Estimated by a model fitted to DFT

Formula	Theory	Remark	Work of separation [J/m²]
Cmcm SrSn(001) on Imma BaAg2(121)	ML-r2SCAN+rVV10	-	1.29
P63mc BeO(0001)A on R-3 NaBiO3(0001)	ML-r2SCAN+rVV10	-	1.49
cubic GeTe(110) covered by cubic RuAl(100)	ML-r2SCAN+rVV10	this method failed a lab check: work of separation	3.72
orthorhombic PtO₂(110) covered by cubic BaTe(100)	ML-r2SCAN+rVV10	-	1.56
cubic Cs₂PtCl₆(111) covered by trigonal CaCd₂P₂(0001)	ML-r2SCAN+rVV10	-	0.56
cubic ZnSe(110) covered by hexagonal Sm(0001)	ML-r2SCAN+rVV10	this method failed a lab check: work of separation	1.77
cubic CsCl(100) covered by hexagonal InGaO₃(0001)	ML-r2SCAN+rVV10	-	0.75
perovskite NdScO₃(001) covered by orthorhombic LaScO₃(100)	ML-r2SCAN+rVV10	-	2.85
trigonal CaMg₂As₂(0001) covered by bcc K(111)	ML-r2SCAN+rVV10	this method failed a lab check: work of separation	0.36
cubic Na₂S(111) covered by cubic NaCl(110)	ML-r2SCAN+rVV10	-	0.32
pyrite-type PdAs₂(110) covered by rhombohedral PdCoO₂(011̄2)	ML-r2SCAN+rVV10	-	1.5
hexagonal YB₂(101̄1) covered by tetragonal WB(001)	ML-r2SCAN+rVV10	-	3.2
I41/amd Sn(100) on P63/m Nb3S4(10-10)	ML-r2SCAN+rVV10	-	1.46
tetragonal FePt(100) covered by orthorhombic Co₂Si(100)	ML-r2SCAN+rVV10	-	5.12
Pm-3n Mo3Si(110) on I4/mmm Sr2TiO4(110)	ML-r2SCAN+rVV10	this method failed a lab check: work of separation	1.93
tetragonal Bi₂O₂Te(101) covered by trigonal La₂O₃(011̄1)	ML-r2SCAN+rVV10	-	0.8
cubic CeO₂(110) covered by cubic LuS(100)	ML-r2SCAN+rVV10	this method failed a lab check: work of separation	2.8
Tl(0001) deposited on Ga₂O₃(0001) (corundum type)	ML-r2SCAN+rVV10	this method failed a lab check: a work of adhesion's change between two substrates	0.84
cubic ErNiSb(110) covered by CdSb-type ZnAs(010)	ML-r2SCAN+rVV10	-	1.52
Na(110) deposited on In₂O₃(110) (bixbyite type)	ML-r2SCAN+rVV10	this method failed a lab check: a work of adhesion's change between two substrates	1.67
I41md NbP(001) on P63/mmc Mo2GaC(10-12)	ML-r2SCAN+rVV10	-	4.22
hexagonal ScB₂(101̄1) covered by α-Ti₃SiC₂(101̄2)	ML-r2SCAN+rVV10	-	3.69
tetragonal CdSiAs₂(101) covered by stannite Cu₂CdGeTe₄(001)	ML-r2SCAN+rVV10	-	0.56
orthorhombic Mo₂C(010) covered by FeB-type ZrGe(010)	ML-r2SCAN+rVV10	-	3.97